ML-r²SCAN+rVV10 predicts that a neutral missing S atom (V_S) in Ga₃AsTe₂S [Cm] (S-rich regime) has a ΔE_f of 2.21 eV. ML-r2SCAN meta-GGA gives a neutral missing C atom (V_C) in Th₂TaC₃ [Pnma] (C-rich regime) a ΔE_f of 1.00 eV. ML-r2SCAN meta-GGA predicts that a neutral La vacancy in CaLaO(O2)F [Cm] (La-rich) has a ΔE_f of 12.75 eV. ML-r2SCAN meta-GGA predicts that a neutral missing Sn atom (V_Sn) in Sr₂ZrSnO₆ [Fm-3m] (Sn-rich regime) has a ΔE_f of 10.95 eV. ML-r²SCAN+rVV10 gives a neutral missing O atom (V_O) in CaPr₂Sc₂O₇ [Cmc2₁] (O-rich regime) a ΔE_f of 6.78 eV. ML-r²SCAN+U gives a neutral O vacancy in Ba4In6O13 [Iba2] (O-rich) a ΔE_f of 2.86 eV. ML-r2SCAN meta-GGA predicts that a neutral missing Pd atom (V_Pd) in MnPd₃ [I4/mmm] (Pd-rich regime) has a ΔE_f of 1.41 eV. ML-r²SCAN+rVV10 gives a neutral missing Se atom (V_Se) in SiSe₂ [P2₁/c] (Se-rich regime) a ΔE_f of 1.97 eV. ML-r2SCAN meta-GGA predicts that a neutral missing Zn atom (V_Zn) in Y₂Zn₈Ga₃CuAu₃ [I4₁md] (Zn-rich regime) has a ΔE_f of 0.50 eV. ML-r²SCAN+rVV10 gives a neutral missing P atom (V_P) in BeP₂ [C2/c] (P-rich regime) a ΔE_f of 3.19 eV. ML-r²SCAN+rVV10 predicts that a neutral missing Er atom (V_Er) in Er₂RhAs₃ [P6₃/mmc] (Er-rich regime) has a ΔE_f of 4.97 eV. ML-r2SCAN meta-GGA gives a neutral missing N atom (V_N) in YAcW₂N₆ [C2/c] (N-rich regime) a ΔE_f of 3.15 eV.